Calculated results with some random noise added

- 4H-SiC (P6_3mc), vanadium dopant on a silicon site next to a boron dopant on a silicon site: approximate HSE binding energy (positive if they attract) (B_Si(-1) + vanadium_Si(-1) → B_Si–vanadium_Si(-2)) -0.12 eV